Please note that all values here are machine-learned estimates of the indicated method's results, not actual calculations or measurements. Some random noise has been added.

Checked the estimated r2SCAN segregation energy (negative when the best interface site is more stable than a site inside the semiconductor) for Sn on a host lattice site at the buried interface of Mo3Ge (A15)-covered Si(001) (remark: an idealized interface) and got -0.34 eV.
Going by estimated HSE06, the neutral-pair binding energy for N at an interstitial site immediately neighbouring a single N atom replacing Ge in SiGe (F-43m) should be about 2.4 eV.
Note on a vacancy with one P on neighbouring lattice sites in Si (Fd-3m) with an extra Nb atom between lattice sites attached: incremental binding energy (separate cluster and interstitial minus the combined complex, all neutral) with estimated HSE06 is 2.8 eV.
Method: estimated HSE06; property: total binding energy (neutral cluster relative to all its separate neutral parts, positive if bound); structure: the vacancy-dopant cluster Bi2SiV in germanium; value: 3.5 eV.
As for an overlayer of TiN(001) on Ti-ended Ti3AlC2(0001) (312 MAX structure) with an amount of O equivalent to 0.36 ML at the buried interface (remark: not checked against measurements), the work of separation with estimated r2SCAN comes out at 1.0 J/m2.
In estimated r2SCAN, the dopant segregation energy (best interface site relative to the semiconductor interior, negative if the interface is preferred) associated with one Mg atom in place of a host Ge atom in the interfacial region of YRh5/Ge(111) (remark: an idealized interface) is -2.08 eV.
For the interface between Ca(001) and β-gallia-type Ga2O3(100) containing C at 3.4 atoms per nm² (remark: not checked against measurements), the interfacial work of separation at the estimated r2SCAN level of theory is about 0.8 J/m².
Turning to an interstitial Fe atom as a nearest neighbour of substitutional Ni on the Ge site in germanium, the estimated HSE06 pair binding strength (energy by which the neutral pair lies below its separate neutral constituents) amounts to about 1.38 eV.
We consider interstitial Ta bound to a vacancy whose nearest neighbours include four B in Si, for which the estimated HSE06 interstitial detachment energy (cost of moving the added interstitial far from the cluster, all species neutral) is 4.35 eV.
Result for Sc-ended ScB2(11-21) (aluminium diboride structure) covered first with Ti at an areal density of 7.2 nm^-2 and then with NiAl(110) (remark: not checked against measurements), estimated r2SCAN level, film-substrate work of separation (including relaxation, with the impurity remaining on the surface where it is more stable): about 3.2 J/m2.
As for interstitial W placed at the VGe2 (CrSi2 type)-on-Si(111) interface (remark: an idealized interface), the segregation energy (dopant energy at the best interface site minus that inside the semiconductor) with estimated r2SCAN comes out at -2.0 eV.
For reference, the estimated r2SCAN segregation energy per atom (most stable interface position minus a position inside the semiconductor) for substitutional Ga at the buried interface of amorphous Lu0.8Ti0.2O1.6-covered Si(001) (remark: an idealized interface; a learned potential made the glass) is about 0.16 eV.
For a system consisting of the first-neighbour pair formed by substitutional C on the O site and substitutional Na on the Sc site in Sc2O3, the estimated HSE06 pair binding strength (energy by which the neutral pair lies below its separate neutral constituents) is 2.4 eV.
Estimated r2SCAN+rVV10 | pseudobrookite-type Ta3N5(011) coated with Au(111), with B at a coverage of 0.33 ML at the boundary (remark: this method failed its lab check) | work of separation after relaxation | 1.34 J/m²
[estimated HSE06] The binding energy (neutral pair relative to its separate neutral parts, positive if bound) for a single Al interstitial and a single vanadium interstitial side by side in wurtzite GaN is 0.7 eV.
Within the estimated r2SCAN+rVV10 approximation, the relaxed separation work for the Rh(111)/LaScO3(001) (orthorhombic perovskite structure) boundary decorated with 7.5e14 F atoms per square centimetre (remark: this method failed a lab check: a work of adhesion's change between two substrates) takes the value 2.5 J/m2.
The estimated HSE06 value of the pairing energy (isolated neutral defects minus neutral pair, positive if bound) for a pair of adjacent defects in SiGe comprising a single Sn atom replacing Si and Ga substituting for Ge is 0.4 eV.
For fluorite-type CaF2(111) coated with Cr(110), with a sheet density of 5.9e14 Si atoms per cm² at the boundary (remark: not checked against measurements), the relaxed separation energy per unit area at the estimated r2SCAN level of theory is about 0.1 J/m².
